ML estimates for real and hypothetical materials

* Sc5Ni2GeMo9Pt (space group Pnma, orthorhombic): ML-DFT-r2SCAN largest local spin moment inside an integration sphere 0.43 Bohr magnetons